Estimated by a model fitted to DFT

tetragonal Ba3SiO5(112)/cubic Cu3VS4(110) by surrogate r2SCAN+rVV10 => interfacial work of separation 1.2 J/m²
Pm-3m CoGa(111) on Fd-3m LaNi2(100) by surrogate r2SCAN+rVV10 => interfacial work of separation 3.42 J/m²
cubic HoTl(111)/tetragonal CoPt(101) by surrogate r2SCAN+rVV10 => interfacial work of separation 3.3 J/m²
fcc Co(111)/cubic ScPd3(111) by surrogate r2SCAN+rVV10 => interfacial work of separation 3.41 J/m²
monoclinic Cu2GeS3(010)/trigonal MgCl2(0001) by surrogate r2SCAN+rVV10 => interfacial work of separation 0.17 J/m²
orthorhombic TiGe2(111)/monoclinic LaNbO4(110) by surrogate r2SCAN+rVV10 (remark: this method failed a lab check: work of separation) => interfacial work of separation 0.68 J/m²
tetragonal V8N(100)/cubic Si(100) by surrogate r2SCAN+rVV10 (remark: this method failed a lab check: work of separation) => interfacial work of separation 3.83 J/m²
orthorhombic Pd7Se4(110)/hexagonal ZrNi3(10-10) by surrogate r2SCAN+rVV10 => interfacial work of separation 3.27 J/m²